The numbers that follow are not calculations or measurements: all are machine-learned estimates of what the specified method would give. Some random noise has been added.

In ML-predicted r2SCAN+rVV10, the film-substrate work of separation (including relaxation, with the impurity remaining on the surface where it is more stable) associated with Ni(111)/Hf-terminated SrHfO₃(010) with 11.0 zirconium atoms per square nanometre between film and substrate (remark: this method failed a lab check: a work of adhesion's change between two substrates) is 2.0 J/m^2.
In ML-predicted DFT (r2SCAN), the interfacial dopant segregation energy associated with substitutional magnesium at the junction of YB₂ (relaxed from COD 1510853) and Si(001) (remark: an idealized interface) is -2.6 eV.
Estimated capture energy (drop in energy on adding one neutral interstitial to the neutral cluster) for the defect in diamond cubic Si (Fd-3m) made by adding one nitrogen atom in an interstitial position to the vacancy-dopant cluster Se4V (ML-predicted hybrid DFT (HSE06)): about -0.3 eV.
We consider a defect pair of a substitutional Ru impurity at the Ti site and a substitutional As impurity at the O site in anatase titania, for which the ML-predicted hybrid DFT (HSE06) binding energy Eb for neutral pair from neutral constituents (positive means attraction) is about 2.1 eV.
For the Sn(100)/VN(001) stack with fluorine at an areal density of 4.0 nm^-2 between the layers (remark: this method has passed no lab check, and failed one on pairs that react), the relaxed film-substrate work of separation expected from ML-predicted r2SCAN+rVV10 is 0.8 J/m^2.
Density functional theory with ML-predicted DFT (r2SCAN) puts the best-site segregation energy for a substitutional antimony atom located at the SiGe(001)/Tm (hcp) boundary (remark: an idealized interface) at about -1.19 eV.
With ML-predicted hybrid DFT (HSE06), the pair binding energy (isolated defects minus complex) for neutral pair from neutral constituents for the complex formed by interstitial Zr and interstitial Ta in monoclinic hafnium oxide (P2$_{1}$/c, #14) is -0.67 eV.
ML-predicted r2SCAN+rVV10 puts the relaxed work of adhesion for Y(0001) bonded to Mo-terminated Mo₂B(001) with a sheet density of 3.3e14 hydrogen atoms per cm² in between (remark: this method has passed no lab check, and failed one on pairs that react) at 3.2 J/m^2.
For reference, the ML-predicted r2SCAN+rVV10 relaxed separation work (lower of the values for leaving the impurity on the film or on the substrate) for Ir(111) in contact with baddeleyite-structured HfO₂(111) across an interface containing hydrogen impurities at 2.1e14 cm⁻² (remark: this method failed a lab check: a work of adhesion's change between two substrates) is 1.14 J/m^2.
